compound & symmetry & case & theory & remark & result \\
\hline
In0.4375Al0.375Ga0.1875As/Al0.9375Ga0.0625As0.4375Sb0.5625 heterojunction, (001) orientation, at the in-plane lattice constant of GaSb & - & - & ML-HSE06+SOC & this method failed a lab check & ΔEv (In0.4375Al0.375Ga0.1875As relative to Al0.9375Ga0.0625As0.4375Sb0.5625) -0.08 eV \\
a-B2O3 & - & - & ML-r²SCAN+rVV10 & a learned potential made the glass & formation energy per atom -2.56 eV per atom \\
Rh2Si3Se3 & R-3 & Se vacancy & ML-HSE06 & further charges may be stable & (0/+1) level relative to the valence band maximum 0.31 eV \\
aluminum thallium vanadium bromide (Al3Tl4VBr24) & C2/c & (1 0 -1)-oriented surface & ML-r²SCAN+rVV10 & - & surface formation energy 0.14 J m-2 \\
face-centered cubic rhodium & - & isolated Mg impurity & ML-r2SCAN & - & impurity solution energy relative to its pure element -0.83 eV \\
amorphous 70.9In2O3·17.1SiO2·12ZrO2 & - & - & ML-r2SCAN & a learned potential made the glass & dielectric constant κ (static) 15.6 \\
orthorhombic LaYO3(100) deposited on ε-ZnO2H2(101) & - & - & ML-r²SCAN+rVV10 with HSE06 band edges & - & ΔEv (LaYO3 relative to ZnO2H2) 1.10 eV \\
Ti5Ge3 in contact with H-terminated diamond(110) & - & - & ML-r²SCAN with HSE06 band edges & this method failed a lab check & electron injection barrier 4.91 eV \\
Zr9O2N4 & P-3c1 & - & ML-r2SCAN & - & formation energy from the elements -1.83 eV per atom \\
Mn (manganese) & Im-3m & isolated Ge impurity & ML-r2SCAN & - & impurity solution energy relative to its pure element -0.51 eV \\
Na(110) bonded to Hf-terminated SrHfO3(101) & - & - & ML-r²SCAN+rVV10 with HSE06 band edges & - & electron injection barrier 1.03 eV \\
amorphous Zr90La10 oxynitride with 34% N & - & - & ML-r²SCAN+rVV10 & a learned potential made the glass & formation energy per atom -2.96 eV per atom \\
potassium sodium tin fluoride (K2NaSn3F12) & P-1 & - & ML-r²SCAN+U & - & conduction-band effective mass 1.67 m0 \\
In2GeS4 & Pnma & C_S & ML-r²SCAN with HSE06 band edges & further charges may be stable & (-1/0) level relative to the valence band maximum 0.52 eV \\
Zr3Pd4Ga4 intermetallic & Immm & - & ML-r2SCAN & - & predicted energy band gap 0.00 eV \\
orthorhombic CaZrO3(010) deposited on orthorhombic V2MoO8(010) & - & - & ML-r²SCAN+rVV10 with HSE06 band edges & - & ΔEv (CaZrO3 relative to V2MoO8) -0.44 eV \\
HfCoPd2 intermetallic & P4/mmm & (1 1 1)-oriented surface & ML-r2SCAN & - & surface formation energy 2.00 J m-2 \\
TiAl3Co4Si2Os & R-3m & (10-11)-oriented surface & ML-r2SCAN & - & r2SCAN-calculated oxygen adsorption energy ΔE_O -1.53 eV \\
a-Ge29Te9Se62 & - & - & ML-r²SCAN with HSE06's shift & a learned potential made the glass; this method failed a lab check & predicted band gap energy by the Tauc method 1.47 eV \\
barium indium germanide (Ba2In5Ge3) & Ibam & - & ML-r²SCAN+rVV10 & - & bulk modulus 46.9 GPa \\
a-Ga27Se64S9 & - & - & ML-r²SCAN with HSE06's shift & a learned potential made the glass; this method failed a lab check & predicted band gap energy by the Tauc method 1.42 eV \\
Sr16Ce5Sb5Te2 & I-4 & - & ML-r²SCAN+rVV10 & - & intraband plasma frequency 0.79 eV \\
BaBi2Nb2O9 & Cmc21 & Nb vacancy & ML-r²SCAN with HSE06 band edges & further charges may be stable & (-1/0) level relative to the valence band maximum 1.34 eV \\
ZnAlAsTe & R3m & - & ML-r2SCAN & - & average lattice thermal conductivity κL at room temperature without isotope scattering (Boltzmann transport equation, r2SCAN) 23.3 W/(m·K) \\
GaSb/Al0.375Ga0.625As0.125Sb0.875 heterojunction, (110) orientation, at the in-plane lattice constant of GaSb & - & - & ML-HSE06+SOC & this method failed a lab check & ΔEv (GaSb relative to Al0.375Ga0.625As0.125Sb0.875) 0.21 eV \\
calcium tin oxide (Ca2Sn3O8) & C2/m & - & ML-DD-r²SCANH with spin-orbit coupling & - & predicted energy band gap 5.71 eV \\
strontium lanthanum indium selenide (Sr2LaInSe5) & P-1 & - & ML-r²SCAN+rVV10 & - & mh 1.17 m0 \\
yttrium thallium fluoride (YTl7F12) & P-1 & - & ML-r2SCAN & - & mh 3.5 m0 \\
TlNa2AsO4 & I-42m & - & ML-r2SCAN & - & mh 1.86 m0 \\
WOCl4 (tungsten oxytetrachloride) & I4 & - & ML-GW (G0W0@r²SCAN) & - & predicted energy band gap 3.74 eV \\
Mg5Ag3As3S11 & P6_3 & - & ML-r²SCAN+D4 & - & bulk modulus 45.4 GPa \\
Ag on an a-SiO2 substrate & - & - & ML-r2SCAN & a learned potential made the glass; this method failed a lab check & effective gate work function φm,eff 3.95 eV \\